Surrogate-model predictions

Q: What does ML-predicted r²SCAN give for interstitial phosphorus diffusion in 3C-SiC (q=+2)?
A: The migration barrier is 2.16 eV.

Q: What does surrogate r²SCAN give for interstitial germanium diffusion in zinc-blende BAs (q=0)?
A: The migration barrier is 1.52 eV.

Task: estimate the ML-r²SCAN result for interstitial copper diffusion in ordered zinc-blende SiGe (q=-1).
Answer: migration barrier 0.65 eV

Q: What does estimated HSE06 give for gallium-vacancy-assisted migration of gallium-site nickel in GaSb (q=+1)?
A: The migration barrier is 1.33 eV.

Task: estimate the ML-predicted r²SCAN result for interstitial iron diffusion in polar orthorhombic HfO₂ (q=+3).
Answer: migration barrier 2.89 eV

Task: estimate the ML-r²SCAN result for yttrium-vacancy-assisted migration of yttrium-site copper in bixbyite Y₂O₃ (q=-4).
Answer: migration barrier 2.28 eV

Task: estimate the ML-r²SCAN result for interstitial manganese diffusion in Si (q=+2).
Answer: migration barrier 0.84 eV

Task: estimate the estimated HSE06 result for arsenic-vacancy-assisted migration of arsenic-site phosphorus in GaAs (q=-2).
Answer: migration barrier 2.52 eV

Task: estimate the ML-estimated r²SCAN result for interstitial gold diffusion in β-Ga₂O₃ (q=+3).
Answer: migration barrier 1.05 eV

Task: estimate the ML-predicted r²SCAN result for scandium-vacancy-assisted migration of scandium-site tungsten in bixbyite Sc₂O₃ (q=0).
Answer: migration barrier 3.27 eV

Q: What does estimated r²SCAN give for interstitial gallium diffusion in bulk 2H-WSe₂ (q=+1)?
A: The migration barrier is 1.39 eV.

Task: estimate the ML-estimated HSE06 result for P migration by the interstitial mechanism in Al2O3 (C2/m) (θ-phase, charge +3).
Answer: migration barrier 1.89 eV

Q: What does ML-estimated r²SCAN give for cobalt-vacancy-assisted migration of cobalt-site phosphorus in hcp Co?
A: The migration barrier is 0.86 eV.

Task: estimate the estimated r²SCAN result for As migration by the interstitial mechanism in ZnSe (F-43m) (zinc-blende, charge -1).
Answer: migration barrier 0.69 eV

Q: What does ML-estimated HSE06 give for interstitial gold diffusion in rhombohedral YOF (q=+1)?
A: The migration barrier is 1.35 eV.

Q: What does ML-estimated HSE06 give for C migration by the vacancy mechanism in BeO (P63mc) (wurtzite, on O's site, paired with a vacancy of O, charge -2)?
A: The migration barrier is 5.64 eV.